| Formula | Space group | Case | Method | Remark | Result |
|---|---|---|---|---|---|
| interface of InP with Al0.375Ga0.625Sb, strained to InP (001) | - | - | ML-HSE06 + spin-orbit coupling | this method failed a lab check | barrier height for holes going from the first layer to the second layer -1.13 eV |
| Sr2Ca2ZnIn2Ga | Pnma | - | ML-r2SCAN meta-GGA | - | free-carrier plasma frequency 2.19 eV |
| NaAl(SO4)2 (sodium aluminium sulfate) | P-4 | (001)-oriented surface | ML-r2SCAN meta-GGA | - | IP 7.16 eV |
| Ag3NbSe4 | P-43m | Nb self-interstitial | ML-HSE06 hybrid DFT | further charges may be stable | (0/+) charge transition level above the VBM 1.27 eV |
| Ti2Rh3Au3Se16(13-1) surface | C2/m | - | ML-r²SCAN+rVV10 | - | surface energy σ 0.52 J m⁻² |
| monolayer BiOCl on ZrTe2 | - | - | ML-r²SCAN+rVV10 with HSE06 band edges | this method failed a lab check | n-SBH 0.32 eV |
| CaZrMn2(111) surface | P2_1/m | - | ML-r²SCAN+rVV10 | - | electron work function 3.15 eV |
| amorphous Ta2O5–La2O3 (66 mol% Ta2O5, 34 mol% La2O3) | - | - | ML-r²SCAN+rVV10 | a learned potential made the glass | gravimetric density 7.38 g/cm³ |
| amorphous SnO2–HfO2–In2O3 (53.7 mol% SnO2, 32 mol% HfO2, 14.3 mol% In2O3) | - | - | ML-r²SCAN+rVV10 | a learned potential made the glass | gravimetric density 7.46 g/cm³ |
| SrCaCr6Br2N2O4 | I4/mmm | - | ML-r2SCAN meta-GGA | - | bulk modulus B0 81 GPa |
| Ag4S | P-421c | neutral S vacancy, S-rich | ML-r2SCAN meta-GGA | - | energy of formation 1.57 eV |
| Mn3N2 (manganese(II) nitride) | Immm | (105)-oriented surface | an ML model of the study of adsorption in HSE06+D4 (starting from r²SCAN's structures) | - | OH adsorption energy (HSE06+D4) -0.65 eV |
| NiPtTaO6 | P4_2nm | tantalum–platinum anti-site defect pair, charge: 0 | ML-r²SCAN+U | - | defect formation energy E_form of a closely spaced antisite pair -0.02 eV |
| Ag5AuTe6 | P-1 | (12-1) surface | ML-r2SCAN meta-GGA | - | meta-GGA (r2SCAN) adsorption energy for *N 1.91 eV |
| MgWO4 (010) [P2/c] deposited on Ba4As2O (001) [I4/mmm] | - | - | ML-r²SCAN+rVV10 | this method failed a lab check | interfacial work of separation 0.79 J m⁻² |
| Cu2S (101) [P4_32_12] deposited on YScO3 (100) [Pnma], coincidence cell 2 | - | - | ML-r²SCAN+rVV10 | this method failed a lab check | interfacial work of separation 0.96 J m⁻² |